Surrogate-model predictions

monoclinic HfO2 (P21/c), Mo on Hf's site next to a vacancy of O by ML-DFT-HSE06 (remark: shallow levels aren't counted) -> (0/+) thermodynamic transition level above the valence band edge 3.67 eV
alpha-Al2O3 (R-3c), Mg on Al's site next to P on O's site by ML-predicted DFT-HSE06 (remark: shallow levels aren't counted) -> (+/2+) thermodynamic transition level above the valence band edge 2.45 eV
bixbyite In₂O₃ (Ia3̄), defect pair of a B atom occupying an In lattice site and a Li interstitial by ML-predicted DFT-HSE06 (remark: shallow levels aren't counted) -> (+/2+) thermodynamic transition level above the valence band edge 0.39 eV
4H-SiC, defect pair of a Be atom occupying a Si lattice site and a N interstitial by surrogate DFT-HSE06 (remark: shallow levels aren't counted) -> (2-/-) thermodynamic transition level above the valence band edge 2.58 eV